Calculated results with some random noise added

With approximate HSE06, we obtain for In on Hf's site next to Ta on Hf's site in monoclinic HfO2 (space group P21/c) a binding energy (positive if they attract) (In_Hf(-1) + Ta_Hf(0) → In_Hf–Ta_Hf(-1)) of 0.32 eV. With approximate r2SCAN, we obtain for vacancy-assisted diffusion of substitutional S on N sites in gallium(III) nitride (doubly positive) (remark: The guest and the vacancy have formal charges of one sign, so they may repel, and be kept together only by the definition) a migration barrier (within the (0 0 1) plane) of 4.25 eV. Calculations on a pair made of a Si antisite on the C site and P substituting for C in 4H-silicon carbide with approximate HSE06 yield a binding energy (positive if they attract) (P_C(+1) + Si_C(+1) → P_C–Si_C(+2)) of -0.17 eV.